Estimated by a model fitted to DFT

{"formula": "alpha-Al2O3", "sg": "R-3c", "case": "Re on Al's site next to Ti on Al's site", "xc": "ML-HSE06 hybrid DFT", "remark": "shallow levels aren't counted", "E_CBM - E(−/0) [eV]": 2.16}
{"formula": "β-silicon nitride", "sg": "P6_3/m, #176", "case": "Al–Nb defect pair (Al_Si–Nb_Si)", "xc": "estimated HSE06 hybrid DFT", "binding energy (neutral defects, positive = bound) [eV]": 3.27}
{"formula": "monoclinic hafnia", "case": "Lu–Sn defect pair (Lu_Hf–Sn_Hf)", "xc": "surrogate HSE06 hybrid DFT", "remark": "shallow levels aren't counted", "E(3−/−) - E_VBM [eV]": 4.73}
{"formula": "tetragonal zirconium dioxide", "sg": "P4_2/nmc, #137", "case": "Ga_i migration, tetragonal, +3 charge state", "xc": "estimated HSE06 hybrid DFT", "migration barrier [eV]": 2.01}
{"formula": "monoclinic gallium(III) oxide", "case": "Ge–K defect pair (Ge_Ga–K_Ga)", "xc": "surrogate HSE06 hybrid DFT", "binding energy ((Ge_Ga–K_Ga)[−] formed from Ge_Ga[+] + K_Ga[2−], positive = bound) [eV]": 0.95}
{"formula": "wurtzite aluminum nitride", "sg": "P6_3mc, #186", "case": "B–Sn defect pair (B_Al–Sn_Al)", "xc": "estimated HSE06 hybrid DFT", "binding energy (neutral defects, positive = bound) [eV]": 0.48}
{"formula": "4H-silicon carbide", "case": "B–Pd defect pair (B_C–Pd_C)", "xc": "estimated HSE06 hybrid DFT", "binding energy ((B_C–Pd_C)[3+] formed from B_C[+] + Pd_C[2+], positive = bound) [eV]": 1.13}
{"formula": "monoclinic IGZO", "sg": "P2/m, #10", "case": "Sc–Zr defect pair (Sc_In–Zr_Ga), long-range-ordered alloy", "xc": "ML-HSE06 hybrid DFT", "binding energy (neutral defects, positive = bound) [eV]": 0.12}
{"formula": "α-quartz silica", "case": "C–Cu defect pair (C_O–Cu_Si)", "xc": "ML-HSE06 hybrid DFT", "remark": "shallow levels aren't counted", "E(−/+) - E_VBM [eV]": 3.44}
{"formula": "hexagonal boron nitride", "case": "Li–Sn defect pair (Li_B–Sn_B)", "xc": "ML-estimated HSE06 hybrid DFT", "binding energy (Fermi energy at the valence band edge, positive = bound) [eV]": 1.04}
{"formula": "wurtzite GaN", "sg": "P63mc", "case": "P on Ga's site next to interstitial Ga", "xc": "ML-HSE06 hybrid DFT", "binding energy (neutral defects, positive = bound) [eV]": 2.38}
{"formula": "cubic scandia", "sg": "Ia-3, #206", "case": "Nb–Si defect pair (Nb_Sc–Si_O)", "xc": "ML-HSE06 hybrid DFT", "binding energy ((Nb_Sc–Si_O)[2−] formed from Nb_Sc[0] + Si_O[2−], positive = bound) [eV]": 1.22}
{"formula": "bixbyite indium(III) oxide", "case": "F–O defect pair (F_O–O_i)", "xc": "ML-estimated HSE06 hybrid DFT", "binding energy ((F_O–O_i)[−] formed from F_O[+] + O_i[2−], positive = bound) [eV]": 1.88}